Machine-learning estimates, not calculations

m-hafnium oxide, N<sub>O</sub>–Sn<sub>Hf</sub> complex | ML-predicted HSE06 (remark: shallow levels aren't counted) | (+2/-1) defect level above the top of the valence band 1.74 eV